According to ML-r2SCAN+U, LiGe$_4$NiO$_8$ (Pnnm) has a vibrational free energy F$_{vib}$ at T = 298 K of 45 meV per atom.
At the ML-r²SCAN level, ScNb2Ga4 (I4/mmm) shows a vibrational free energy F$_{vib}$ at T = 298 K of -16 meV per atom.
At the ML-r2SCAN+U level, PrLuO3 (Pnma) shows a vibrational free energy F$_{vib}$ at T = 298 K of 16 meV per atom.
At the ML-r²SCAN level, MoScSbO$_6$ (P-1) shows a vibrational free energy F$_{vib}$ at T = 298 K of 44 meV per atom.
According to ML-r2SCAN+U, BiSr3Fe4O12 (Im-3) has a vibrational free energy F$_{vib}$ at T = 298 K of 23 meV per atom.
At the ML-r2SCAN+U level, La(HCO$_2$)$_3$ (R3m) shows a vibrational free energy F$_{vib}$ at T = 298 K of 129 meV per atom.
According to ML-r2SCAN+U, Mo$_2$Ni$_3$Mg$_3$Ba$_3$O$_{13}$ (Pm) has a vibrational free energy F$_{vib}$ at T = 298 K of 30 meV per atom.
According to ML-r²SCAN, GaCuCa$_2$S$_4$ (P2$_1$/m) has a vibrational free energy F$_{vib}$ at T = 298 K of -12 meV per atom.
At the ML-r²SCAN level, V$_2$AuS$_4$ (Imm2) shows a vibrational free energy F$_{vib}$ at T = 298 K of 10 meV per atom.
At the ML-r²SCAN level, CsB$_4$O$_6$ (Pbam) shows a vibrational free energy F$_{vib}$ at T = 298 K of 93 meV per atom.
At the ML-r²SCAN level, RbClO4 (Pnma) shows a vibrational free energy F$_{vib}$ at T = 298 K of 33 meV per atom.
According to ML-r²SCAN, Sr2ScCr3Se8 (R-3m) has a vibrational free energy F$_{vib}$ at T = 298 K of -28 meV per atom.